Estimated by a model fitted to DFT

ML-HSE06 run on diamond, Y_C-K_i complex (remark: shallow levels aren't counted) finished: (+1/0) level measured from the valence band maximum = 1.8 eV